A fitted model's guesses for possibly hypothetical materials (not calculations)

Calculations on CrAsSe$_3$ (2L) with ML-r2SCAN+rVV10 (remark: this method failed a lab check) yield a work of separation of 0.307 J/m². Calculations on amorphous Mg2Y2O5 on 4H-SiC with ML-r2SCAN with hybrid band edges (remark: a learned potential made the glass; this method failed a lab check) yield an electron barrier of 0.01 eV. With ML-r2SCAN+rVV10, we obtain for Cd and Mg on each other's sites in CdMgSe2 in P-4m2 (charge: 0) an energy to exchange two nearby atoms of 0.02 eV. Calculations on a Sr$_3$BiN(110)/GaS(0001) heterostructure with ML-r2SCAN+rVV10 with HSE06 band edges yield a valence offset (film less substrate) of 2.10 eV. Calculations on Li$_3$Sc$_3$TlInSe$_8$ in Immm, #71 with ML-r2SCAN+rVV10 yield a predicted band gap of 0.91 eV. With ML-r2SCAN with HSE06 band edges, we obtain for RhSn2 on H-terminated diamond(001) (remark: this method failed a lab check) an electron barrier of 4.91 eV. With ML-r2SCAN+rVV10, we obtain for Sn$_{16}$Pt$_9$Rh$_3$N$_{48}$ in C2/m, #12 a plasma frequency of 1.22 eV. With ML-hybrid DFT (HSE06), we obtain for HfPo$_7$O$_{16}$ in C2/c, #15 an electronic permittivity of 5.63.